Surrogate-model predictions.

Q: What does ML-RPBE give for the Be₄Na₃P₇Sn₂Zn(0 0 1) surface (P-1)?
A: The H adsorption energy (RPBE) is 0.6 eV.

Q: What does an ML model of the study of adsorption in HSE06+D4 (starting from r2SCAN's structures) give for the BaSn₅Te₆(2 0 1) surface (C2/m)?
A: The adsorption energy of hydrogen from HSE06 with the D4 dispersion correction is 1.0 eV.

Task: estimate the ML-RPBE result for the C₃Nb₂Sc(1 0 1) surface (Pnma).
Answer: H adsorption energy (RPBE) -0.4 eV

Q: What does an ML model of the study of adsorption in HSE06 (starting from r2SCAN's structures) give for the (211) surface of Ta3MoC4 (Pm-3m)?
A: The adsorption energy E_ads of Cl at the HSE06 level is -2.0 eV.

Q: What does an ML model of the study of adsorption in HSE06+D4 (starting from r2SCAN's structures) give for the (100) surface of LiFeIr3Al (Amm2)?
A: The adsorption energy of hydrogen from HSE06 with the D4 dispersion correction is -1.2 eV.

Task: estimate the ML-r2SCAN result for the (001) surface of TlV8Se14Te2 (Pm).
Answer: energy of hydrogen adsorption with the regularized-restored SCAN (r²SCAN) functional -0.1 eV

Task: estimate the ML-r2SCAN result for the (11-21) surface of PrPtRh (P-62m).
Answer: adsorption energy of OH calculated with the r²SCAN functional -1.5 eV

Task: estimate the ML-RPBE result for the Pr₃Rh₆Si₂(1 1 0) surface (Im-3m).
Answer: N adsorption energy (RPBE) -1.0 eV

Task: estimate the ML-RPBE result for the ScTe₂Ti(10-10) surface (P6₃/mmc).
Answer: H adsorption energy (RPBE) -0.5 eV

Task: estimate the ML-RPBE result for the B₂Pt₆Sr(21-32) surface (P6/mmm).
Answer: H adsorption energy (RPBE) -0.5 eV

Q: What does ML-RPBE give for the BeCu₅Ge₂Mg₂Te₁₀(0 0 1) surface (I-42m)?
A: The E_ads of CO (RPBE) is -0.5 eV.

Q: What does ML-RPBE give for the Ga₂HfNi(1 3 0) surface (Cmcm)?
A: The H adsorption energy (RPBE) is -0.4 eV.

Q: What does ML-r2SCAN give for the Cd₃Na₂S₈Te₂Zn₆(1 0 0) surface (P1)?
A: The energy of fluorine adsorption with the regularized-restored SCAN (r²SCAN) functional is 0.5 eV.

Q: What does ML-RPBE give for the Ag₅Al₁₀La₁₈Rh₃(1 1 6) surface (I-4m2)?
A: The H adsorption energy (RPBE) is -0.8 eV.

Q: What does an ML model of the study of adsorption in HSE06+D4 (starting from r2SCAN+rVV10's structures) give for the Cu₂Si₄V₉(2 1 1) surface (P4/mbm)?
A: The CO adsorption energy (HSE06+D4) is -3.0 eV.

Q: What does ML-r2SCAN give for the (101) surface of ZrP (I4/m)?
A: The energy of hydrogen adsorption with the regularized-restored SCAN (r²SCAN) functional is -0.7 eV.